Surrogate-model predictions

## m-HfO<sub>2</sub>, nearest-neighbor Nb<sub>Hf</sub>–I<sub>O</sub> pair
ML-predicted DFT-HSE06 results
binding energy (positive if they attract) (between neutral defects): 1.73 eV

## 4H-SiC, nearest-neighbor Si<sub>C</sub>–Br<sub>Si</sub> pair
estimated DFT-HSE06 results
remark: shallow levels aren't counted
transition level above valence band (0/-1): 2.58 eV

## α-Al<sub>2</sub>O<sub>3</sub> (space group R-3c), nearest-neighbor C<sub>i</sub>–La<sub>Al</sub> pair
ML-estimated DFT-HSE06 results
binding energy (positive if they attract) (Fermi level at the conduction band's bottom): 0.59 eV

## monoclinic ZrO<sub>2</sub>, nearest-neighbor Fe<sub>i</sub>–La<sub>Zr</sub> pair
estimated DFT-HSE06 results
remark: shallow levels aren't counted
transition level above valence band (+2/+1): 1.85 eV